## BaF2 (111)/GaAs (100), fit 4
ML-r2SCAN+rVV10 with HSE06 band edges results
valence band discontinuity ΔEv (positive if higher in BaF2): -5.72 eV

## RuTe2 (100)/SnO2 (100)
ML-r2SCAN+rVV10 with HSE06 band edges results
valence band discontinuity ΔEv (positive if higher in RuTe2): 2.20 eV

## AgGaTe2 (110)/SiO2 (001) (I-42d)
ML-r2SCAN+rVV10 with HSE06 band edges results
valence band discontinuity ΔEv (positive if higher in AgGaTe2): 3.99 eV

## Bi2GeTe4 (0001)/Ba3P2O8 (0001)
ML-r2SCAN+rVV10 with HSE06 band edges results
valence band discontinuity ΔEv (positive if higher in Bi2GeTe4): 0.71 eV

## LaGaO3 (110)/CsS (101), fit 3
ML-r2SCAN+rVV10 with HSE06 band edges results
valence band discontinuity ΔEv (positive if higher in LaGaO3): -1.94 eV

## WO3 (001)/hexagonal MoTe2 (0001)
ML-r2SCAN+rVV10 with HSE06 band edges results
valence band discontinuity ΔEv (positive if higher in WO3): -2.06 eV

## PbS (100)/KZnF3 (100)
ML-r2SCAN+rVV10 with HSE06 band edges results
valence band discontinuity ΔEv (positive if higher in PbS): 3.35 eV

## Ge3N4 (10-10)/RuSb2 (110)
ML-r2SCAN+rVV10 with HSE06 band edges results
valence band discontinuity ΔEv (positive if higher in Ge3N4): -1.21 eV

## Li2Se (111)/HfSiO4 (110)
ML-r2SCAN+rVV10 with HSE06 band edges results
valence band discontinuity ΔEv (positive if higher in Li2Se): 4.22 eV

## R3m GeTe(11-20) on I-42m Ag2BaGeS4(001)
ML-r2SCAN+rVV10 with HSE06 band edges results
valence band discontinuity ΔEv (positive if higher in GeTe): 0.77 eV

## NiO (100)/Ba2TiO4 (10-1)
ML-r2SCAN+rVV10 with HSE06 band edges results
valence band discontinuity ΔEv (positive if higher in NiO): 1.34 eV

## rhombohedral Al2O3 (01-12)/Xe (110)
ML-r2SCAN+rVV10 with HSE06 band edges results
valence band discontinuity ΔEv (positive if higher in Al2O3): 0.10 eV

## ZnSe (110)/Gd3BiO3 (001)
ML-r2SCAN+rVV10 with HSE06 band edges results
remark: 4f levels left out
valence band discontinuity ΔEv (positive if higher in ZnSe): -2.47 eV

## Ga2AsP (100) [zincblende (110)]/Si (100), fit 3
ML-r2SCAN+rVV10 with HSE06 band edges results
valence band discontinuity ΔEv (positive if higher in Ga2AsP): -0.13 eV

## AlSb (110)/K2S3 (100)
ML-r2SCAN+rVV10 with HSE06 band edges results
valence band discontinuity ΔEv (positive if higher in AlSb): 1.06 eV

## LaOS (201)/Sr3BiN (110)
ML-r2SCAN+rVV10 with HSE06 band edges results
valence band discontinuity ΔEv (positive if higher in LaOS): -1.80 eV